Machine-learning estimates, not calculations

{"formula": "HfO2", "case": "Mn in interstitial configuration with charge +2, polar orthorhombic", "xc": "ML-predicted r2SCAN", "hopping barrier for long-range diffusion [eV]": 2.71}
{"formula": "ZrO2", "sg": "P21/c", "case": "diffusing Ni interstitials [+1], monoclinic", "xc": "ML-predicted r2SCAN", "migration energy [eV]": 2.54}
{"formula": "SiC", "sg": "P63mc", "case": "migration of interstitial Re, 4H, charge +3", "xc": "surrogate HSE06", "diffusion barrier [eV]": 2.92}
{"formula": "Al2O3", "sg": "C2/m", "case": "interstitial Cr atoms carrying total charge +1, θ-phase", "xc": "ML-predicted r2SCAN", "migration barrier [eV]": 0.43}
{"formula": "zinc-blende GaP", "case": "vacancy-mediated Cd_Ga (V_Ga partner) in the -4 charge state", "xc": "ML-estimated HSE06", "kinetic barrier to long-range diffusion [eV]": 2.14}
{"formula": "C", "case": "vacancy-assisted Ag on C sites (with V_C) in charge state -2, diamond-cubic", "xc": "ML-predicted HSE06", "rate-limiting migration barrier [eV]": 8.81}